# Output of a DFT surrogate for possibly hypothetical materials (not simulated directly)

Formula	Space group	Functional	Estimated volume deformation potential of the band gap aV [eV]
Sr9Fe2CoW3O21	No. 14	ML-r2SCAN+U	2.95
MnS2O5	No. 60	ML-r2SCAN+U	3.10
La2Si2O7	No. 12	ML-r2SCAN+rVV10	-3.51
Tl(SnH6)H	No. 62	ML-DFT (r2SCAN)	2.11
B24H24KN6O8S2	No. 2	ML-r2SCAN+rVV10	0.39
AgInMo2O8	No. 164	ML-r2SCAN+U	3.88
ordered Rb0.5Li0.5CeS2	No. 63	ML-r2SCAN+rVV10	3.40
C8H9NO3	No. 2	ML-DFT (r2SCAN)	1.55